Neural-network predictions for possibly hypothetical materials (not simulated directly):

ML-r2SCAN+rVV10 with HSE06 band edges predicts that Fm-3m Au(111) on F-43m CuI(110) (remark: this method failed a lab check) has an Ec − EF at the interface of 1.85 eV.
ML-r2SCAN+rVV10 predicts that ZnAlMoS4 (Imm2) (at 300 K) has a lattice thermal conductivity κl in the absence of isotopic disorder of 15.6 W/m-K.
ML-DFT-HSE06 predicts that As22Ga31Sb31Te16 glass (remark: a learned potential made the glass) has a predicted energy gap excluding band tails of 1.48 eV.
ML-DFT-HSE06 gives a (101)-oriented Dy2MgS4 surface (C2/m) (from the bulk band edges) (remark: 4f levels left out) an ionisation energy of 6.39 eV.
ML-DFT-r2SCAN predicts that a SnSr gate electrode on amorphous HfO2 (remark: a learned potential made the glass) has an unrelaxed Wad of 1.95 J/m^2.
ML-DFT (LDA) gives Sc3Zr3In2 (Pmmm) a B0 of 90 GPa.
ML-DFT-r2SCAN predicts that GdTm2Be4Co18Si8 (R3m) has a B0 of 181 GPa.
ML-r2SCAN+rVV10 predicts that silicon-hydrogen glass (90 at.% Si and 10 at.% H, ρ = 2.329 g/cm³) (remark: a learned potential made the glass) has an E of 110 GPa.
ML-DFT-r2SCAN gives a film of ZrN on CdS(000-1) an interfacial energy of 0.36 J/m^2.
ML-r2SCAN+rVV10 predicts that BL Sb2Se3 (remark: this method failed a lab check) has an energy per unit area required to separate the layers of 0.302 J/m^2.
ML-DFT-HSE06 predicts that the V_{Ru} defect in BaSrRuH6 (F-43m) (remark: further charges may be stable) has an ε(0/1-) − Ev of 2.77 eV.
ML-DFT-HSE06 gives Zn2InOBr5 (C2) a predicted energy band gap of 3.28 eV.